Learned estimates of DFT results (not first-principles results).

ML-r²SCAN predicts that CuBe2P2N5 [Cmc21, orthorhombic] (at 300 K) has a median phonon lifetime (heat-carrying modes) of 34.2 ps.
ML-r2SCAN+rVV10 gives SrLaCuTe2Se [Cmcm] (at 300 K) a median phonon lifetime (heat-carrying modes) of 8.6 ps.
ML-r²SCAN gives SrMnRhS6 (strontium manganese rhodium sulfide) [P312, trigonal] (at 300 K) a median phonon lifetime (heat-carrying modes) of 8.3 ps.
ML-r2SCAN+rVV10 gives beryllium monosulfide (BeS) [R-3m, rhombohedral] (at 300 K) a median phonon lifetime (heat-carrying modes) of 15.1 ps.